Surrogate-model predictions

ML-predicted HSE06 run on o-HfO2 in Pca21, Al on Hf's site next to interstitial Fe (remark: shallow levels aren't counted) finished: (-1/-3) level measured from the valence band maximum = 5.59 eV
ML-HSE06 run on α-Al2O3 in R-3c, 1NN complex of interstitial Mn with Ge occupying one Al site (remark: shallow levels aren't counted) finished: (-3/-4) level measured from the valence band maximum = 8.1 eV
ML-predicted HSE06 run on 4H-SiC, Li on Si's site next to O on C's site (remark: shallow levels aren't counted) finished: ε(+1/0) − E_V = 0.47 eV